Estimated by a model fitted to DFT

When CoAl(111) [Pm-3m] covered by Ti5Se4(100) [I4/m] is calculated with estimated r2SCAN+rVV10, the work of separation is 2.6 J m⁻².